Surrogate-model predictions

amorphous Ge-Si-Sr-O (cation ratio Ge:Si:Sr = 71:20:9) by ML-r2SCAN with HSE06's shift (remark: a learned potential made the glass; this method failed a lab check) -> estimated E_g (Tauc) 4.8 eV
InAt (P-3m1) by ML-r2SCAN+rVV10 -> effective mass of a hole (m*_h) 0.32 m_e
Ta2TiO7 (Pnma), oxygen vacancy diffusion, ion charge: 2, path: the easiest by ML-HSE06 on a learned potential's paths -> migration energy barrier 0.9 eV
CoMg7Li8K8O16 (Pm) by ML-r2SCAN meta-GGA -> shear modulus G 37 GPa
amorphous Ta-Ti-S (32 at.% Ti and 20 at.% S, balance Ta) by ML-r2SCAN with HSE06's shift (remark: a learned potential made the glass; this method failed a lab check) -> estimated E_g (Tauc) 3.0 eV
amorphous Si27.5Nb7Zr2.2O36.1N27.2 by ML-r2SCAN+rVV10 (remark: a learned potential made the glass) -> mass density (ρ) 3.4 g/cc
Pb3SnCa2Sr6S12 (C2/c) by ML-r2SCAN meta-GGA -> estimated electronic band gap 2.0 eV
Au4Pd3CoSc3Er (P4/mmm) by ML-r2SCAN meta-GGA -> ΔH_f -0.8 eV/atom
Th2CrN3 (Immm) by ML-r2SCAN meta-GGA -> bulk modulus B 197 GPa
(Ba,Ho)O_x-inserted amorphous SiO2/HfO2 (inserted cations: 75% Ba, 25% Ho) by ML-r2SCAN meta-GGA (remark: a learned potential made the glass; this method failed a lab check; the HfO2 is largely crystalline) -> V_th shift -1.15 V
Pd8Zn9 (Immm), (110) surface by ML-RPBE -> H adsorption energy (RPBE) -0.1 eV
HfSc2Bi2O4S2 (I4/mmm) by ML-HSE06 hybrid DFT -> estimated electronic band gap 0.0 eV